Output of a DFT surrogate for materials that may not exist

Formula & Space group & Case & Functional & Work function [eV] \\
\hline
tetragonal V3As2 (vanadium arsenide) & P4/m, No. 83 & (100) facet & ML-r²SCAN & 4.26 \\